| Formula | Symmetry | System | Functional | Defect formation energy [eV] |
|---|---|---|---|---|
| cubic Hf<sub>3</sub>ZrB<sub>4</sub> | Pm-3m | neutral point defect V<sub>B</sub>, B-rich | ML-r2SCAN | 2.11 |
| orthorhombic SnMo<sub>2</sub>O<sub>8</sub> | Pmn2<sub>1</sub> | neutral point defect V<sub>Sn</sub>, Sn-rich | ML-r2SCAN+rVV10 | 10.59 |
| rhombohedral Sn<sub>3</sub>Te<sub>4</sub> | R-3m | neutral point defect V<sub>Te</sub>, Te-rich | ML-r2SCAN+D4 | 1.05 |
| tetragonal CdAl<sub>2</sub>Se<sub>4</sub> | I-4 | neutral point defect V<sub>Se</sub>, Se-rich | ML-HSE06 | 3.27 |
| rhombohedral BaPdPt<sub>2</sub> | R-3m | neutral point defect V<sub>Pd</sub>, Pd-rich | ML-PBEsol | 0.75 |
| rhombohedral Ac<sub>4</sub>N<sub>3</sub> | R-3m | neutral point defect V<sub>N</sub>, N-rich | ML-r2SCAN | 3.40 |
| trigonal EuAl<sub>12</sub>H<sub>12</sub> | P31c | neutral point defect V<sub>H</sub>, H-rich | ML-r2SCAN | 0.67 |
| rhombohedral CuSc<sub>7</sub>O<sub>12</sub> | R-3 | neutral point defect V<sub>O</sub>, O-rich | ML-r2SCAN | 2.34 |
| Y6InTe5 | C2/m | neutral Te vacancy, Te-rich | ML-r2SCAN | 4.10 |
| MgSnP2 | I-42d | neutral Mg vacancy, Mg-rich | ML-r2SCAN | 4.51 |
| monoclinic BaReAsO<sub>7</sub> | P2<sub>1</sub> | neutral point defect V<sub>O</sub>, O-rich | ML-r2SCAN | 1.59 |
| monoclinic MgHf<sub>2</sub>Ag<sub>3</sub> | Cm | neutral point defect V<sub>Ag</sub>, Ag-rich | ML-r2SCAN | 1.22 |
| monoclinic CdMg<sub>2</sub>S<sub>3</sub> | Cc | neutral point defect V<sub>S</sub>, S-rich | ML-r2SCAN+rVV10 | 3.63 |
| tetragonal LaCu<sub>3</sub>S<sub>4</sub> | I-42m | neutral point defect V<sub>S</sub>, S-rich | ML-r2SCAN | 0.96 |
| Mg2Rh2O5 | Pbam | neutral Rh vacancy, Rh-rich | ML-r2SCAN | 2.07 |
| monoclinic MgWO<sub>4</sub> | P2/c | neutral point defect V<sub>Mg</sub>, Mg-rich | ML-r2SCAN | 10.05 |